Machine-learning estimates:

With ML-DFT-r2SCAN, we obtain for BaAg2Zn10 [Fmmm, no. 69] an absorption cross section per unit volume of a small sphere in water from 400 to 700 nm of 12.0 μm²/μm³.
With ML-DFT-r2SCAN, we obtain for Mg2Pd5Au2 [C2/m, no. 12] an absorption cross section per unit volume of a small sphere in water from 400 to 700 nm of 19.9 μm²/μm³.
With ML-DFT-r2SCAN, we obtain for Y3AgSn2 [P4/mmm, no. 123] an absorption cross section per unit volume of a small sphere in water from 400 to 700 nm of 16.9 μm²/μm³.
With ML-DFT-r2SCAN, we obtain for La2Pd3CuSi4 [P-4m2] an absorption cross section per unit volume of a small sphere in water from 400 to 700 nm of 21.4 μm²/μm³.
With ML-r2SCAN+rVV10, we obtain for gold(I) fluoride [Pnma, no. 62] an absorption cross section per unit volume of a small sphere in water from 400 to 700 nm of 11.3 μm²/μm³.
With ML-DFT-r2SCAN, we obtain for La2YCo [Pnma, no. 62] an absorption cross section per unit volume of a small sphere in water from 400 to 700 nm of 15.4 μm²/μm³.
With ML-DFT-r2SCAN, we obtain for Sr2PdZn2 [P4/mbm, no. 127] an absorption cross section per unit volume of a small sphere in water from 400 to 700 nm of 33.4 μm²/μm³.
Calculations on Al2MnGa [Fmmm, no. 69] with ML-DFT-r2SCAN yield an absorption cross section per unit volume of a small sphere in water from 400 to 700 nm of 10.0 μm²/μm³.
With ML-DFT-r2SCAN, we obtain for YMg4In2Ru3Au5 [Pm] an absorption cross section per unit volume of a small sphere in water from 400 to 700 nm of 16.7 μm²/μm³.
With ML-DFT-r2SCAN, we obtain for Sc3ReC4 [Immm, no. 71] an absorption cross section per unit volume of a small sphere in water from 400 to 700 nm of 13.2 μm²/μm³.
With ML-DFT-r2SCAN, we obtain for YTi24Al9Zn2 [P6/mmm, no. 191] an absorption cross section per unit volume of a small sphere in water from 400 to 700 nm of 14.8 μm²/μm³.
Calculations on Sc3MgH6 [R-3m, no. 166] with ML-DFT-r2SCAN yield an absorption cross section per unit volume of a small sphere in water from 400 to 700 nm of 17.5 μm²/μm³.
Calculations on scandium trihydride [P-3c1, no. 165] with ML-DFT-r2SCAN yield an absorption cross section per unit volume of a small sphere in water from 400 to 700 nm of 7.66 μm²/μm³.
Calculations on Sr2Pb3Cu5 [Ibam, no. 72] with ML-DFT-r2SCAN yield an absorption cross section per unit volume of a small sphere in water from 400 to 700 nm of 20.6 μm²/μm³.
With ML-DFT-r2SCAN, we obtain for LaIn2Ga2 [P-3m1, no. 164] an absorption cross section per unit volume of a small sphere in water from 400 to 700 nm of 11.5 μm²/μm³.
Calculations on Zr4Sn2S [R-3m, no. 166] with ML-DFT-r2SCAN yield an absorption cross section per unit volume of a small sphere in water from 400 to 700 nm of 14.7 μm²/μm³.
Calculations on LaMnSiRuO [P-3m1, no. 164] with ML-DFT-r2SCAN yield an absorption cross section per unit volume of a small sphere in water from 400 to 700 nm of 16.0 μm²/μm³.
With ML-DFT-r2SCAN, we obtain for AuO2Sn4 [R-3m, no. 166] an absorption cross section per unit volume of a small sphere in water from 400 to 700 nm of 14.9 μm²/μm³.
Calculations on Sc4CuAg [F-43m, no. 216] with ML-DFT-r2SCAN yield an absorption cross section per unit volume of a small sphere in water from 400 to 700 nm of 20.4 μm²/μm³.
Calculations on Y3Zr16Pd2 [Fd-3m, no. 227] with ML-DFT-r2SCAN yield an absorption cross section per unit volume of a small sphere in water from 400 to 700 nm of 15.4 μm²/μm³.
Calculations on Tl9Ag3Pd10Pt2 [Cm] with ML-DFT-r2SCAN yield an absorption cross section per unit volume of a small sphere in water from 400 to 700 nm of 18.7 μm²/μm³.
With ML-DFT-r2SCAN, we obtain for Sc5FeRh4 [P4/mmm, no. 123] an absorption cross section per unit volume of a small sphere in water from 400 to 700 nm of 20.2 μm²/μm³.
Calculations on GdHf3Zr3Pt3 [I4/mmm] with ML-DFT-r2SCAN yield an absorption cross section per unit volume of a small sphere in water from 400 to 700 nm of 15.5 μm²/μm³.
With ML-DFT-r2SCAN, we obtain for SrNi4B [P6/mmm, no. 191] an absorption cross section per unit volume of a small sphere in water from 400 to 700 nm of 18.0 μm²/μm³.